Task: estimate the ML model of a dielectric-dependent hybrid + SOC result for β-(Al0.375Ga0.625)2O3/β-Al0.75In0.25GaO3, coherently strained to (010)-oriented β-Al0.5In0.5GaO3 (remark: this method failed a lab check).
Answer: valence band offset of the first layer with respect to the second layer 0.02 eV

Task: estimate the ML-r²SCAN+rVV10 result for glassy Se46Te42Zn12 (remark: a learned potential made the glass).
Answer: density ρ 5.14 g/cm³

Task: estimate the ML-DD-RSH-CAM result for a magnesium substitutional on carbon (Mg_{C}) in triclinic C20H11ClN2O2 in P-1, #2 (remark: further charges may be stable).
Answer: (0/1+) donor level above the valence band 1.58 eV

Task: estimate the ML-DFT (r2SCAN) result for amorphous Si68Al28Y4 oxynitride with 6% N (remark: a learned potential made the glass).
Answer: formation energy -2.85 eV/atom

Q: What does ML-DFT (r2SCAN) give for tetragonal Ni5SiAs in P4/mmm, #123?
A: The shear modulus μ is 74 GPa.

Q: What does ML-DFT (r2SCAN) give for the trigonal Li2PbS2(0001) surface in P-3m1, #164?
A: The specific surface energy is 0.29 J m-2.

Q: What does ML-r²SCAN+rVV10 give for glassy C50N19O3Si28 (density 2.955 g/cm³) (remark: a learned potential made the glass)?
A: The tensile modulus is 293 GPa.

Q: What does ML-DD-RSH-CAM give for a vacancy on the nitrogen sublattice (V_{N}) in orthorhombic ZnScON in Pmc2_1, #26 (remark: further charges may be stable)?
A: The (0/1+) donor level above the valence band is 3.48 eV.

Q: What does ML-DFT (r2SCAN) give for the tetragonal AgAlSe2(0 0 1) surface in I-42d, #122?
A: The ionisation energy is 6.01 eV.

Task: estimate the ML-r²SCAN, quasi-harmonic to first order result for BiAsO4 in P21/c.
Answer: average linear CTE at 300 K (r2SCAN) 11.6 ppm/°C

Q: What does ML-HSE06 + SOC give for Al0.1875Ga0.8125N/In0.0625Ga0.9375N on Al0.1875Ga0.8125N(0001) (remark: this method failed a lab check)?
A: The conduction band offset of the second layer with respect to the first layer is -0.40 eV.

Task: estimate the ML-r²SCAN with HSE06 band edges result for Y on Li's site in Li4WO5 in P-1 (remark: further charges may be stable).
Answer: (0/1+) donor level above the valence band 4.23 eV

Q: What does an ML model of a dielectric-dependent hybrid + SOC give for Ca0.5Pb0.5Zr0.5Hf0.5O3/PbZrO3, coherently strained to (001)-oriented KNbO3 (remark: this method failed a lab check)?
A: The conduction band offset of the second layer with respect to the first layer is -1.59 eV.

Task: estimate the ML-DFT (r2SCAN) result for monoclinic SGe3O9 in Cc, #9.
Answer: static ε_r 5.85

Q: What does ML-r²SCAN+rVV10 give for orthorhombic KAgPaTe3 in Cmcm, #63?
A: The estimated electronic band gap is 0.77 eV.

Task: estimate the ML-hybrid DFT (HSE06) result for the monoclinic Zn5PdO6(4 0 -1) surface in C2/m, #12 (from the bulk band edges).
Answer: ionisation energy 5.84 eV

Q: What does ML-r²SCAN+rVV10 give for monoclinic BeZnSn2As4 in C2/m, #12 (T = 300 K)?
A: The κ_lat without phonon-isotope scattering is 17.3 W m⁻¹ K⁻¹.

Task: estimate the ML-DFT (r2SCAN) result for cubic Ni2NbC in Fm-3m, #225 (remark: without LO-TO splitting).
Answer: top zone-centre optical mode 595 cm⁻¹

Task: estimate the ML-hybrid DFT (HSE06) result for a titanium substitutional on molybdenum (Ti_{Mo}) in trigonal Zn3MoO6 in P31m, #157 (remark: further charges may be stable).
Answer: (1−/0) acceptor level above the valence band 1.14 eV

Q: What does ML-r²SCAN+rVV10 give for trigonal Mg2CdI6 in P-31m, #162 (temperature: 300)?
A: The lattice contribution to the thermal conductivity at 300 K (directional average, single isotope per element, r2SCAN + BTE) is 1.06 W m⁻¹ K⁻¹.

Q: What does ML-HSE06 on a learned potential's paths give for diffusion of interstitial calcium in tetragonal Ca2Mn2OSe2Cl2 in I4/mmm, #139 (ion charge: 2, path: the easiest)?
A: The migration barrier is 0.68 eV.

Q: What does ML-hybrid DFT (HSE06) give for C12H8AlN8 in C2/c?
A: The estimated electronic band gap is 2.25 eV.

Q: What does ML-DFT (r2SCAN) give for trigonal Ti3Ga2Mn3 in P3_212, #153?
A: The estimated electronic band gap is 0.00 eV.

Q: What does ML-hybrid DFT (HSE06) give for a carbon substitutional on oxygen (C_{O}) in tetragonal ErBi2O4Cl in P4/mmm, #123 (remark: further charges may be stable; 4f levels left out)?
A: The (1−/0) acceptor level above the valence band is 2.24 eV.

Q: What does ML-RPBE give for the (0001) surface of La5Pb3C in P63/mcm?
A: The OH adsorption energy (RPBE) is -2.01 eV.

Q: What does ML-r²SCAN+rVV10 give for triclinic C10H10N2S6 in P-1, #2?
A: The effective mass of electrons is 3.2 m0.

Q: What does ML-r²SCAN and r²SCAN+rVV10 give for AgInSi2Se6 in C2?
A: The static ε_r is 10.7.

Q: What does ML-DFT (r2SCAN) give for the monoclinic Ra2Ca14Nb21Ge29(0 1 1) surface in P2_1/c, #14?
A: The ΔE_CO* (r2SCAN) is -2.31 eV.

Q: What does ML-r²SCAN+rVV10 with HSE06 band edges give for Ti(0001) bonded to Ta2O5(111)?
A: The electron injection barrier is 0.57 eV.

Q: What does ML-r²SCANh give for rhombohedral Ge(WO3)2 in R3, #146?
A: The static ε_r is 18.7.

Task: estimate the ML model of a dielectric-dependent hybrid + SOC result for NaTa0.5Nb0.5O3/Ba0.5Pb0.5Sn0.25Ti0.75O3, coherently strained to (001)-oriented BaTiO3 (remark: this method failed a lab check).
Answer: valence band offset of the first layer with respect to the second layer -0.56 eV

Q: What does an ML model of a dielectric-dependent hybrid + SOC give for CaZr0.75Sn0.25O3/NaTa0.5Nb0.5O3, coherently strained to (001)-oriented BaTiO3 (remark: this method failed a lab check)?
A: The conduction band offset of the second layer with respect to the first layer is -2.38 eV.